Estimates from a network trained on simulations for materials that may not exist (not calculations):

When SrPt7Sc5 (Imm2, #44) is calculated with ML-DFT-r2SCAN, the Debye temp. is 231 K.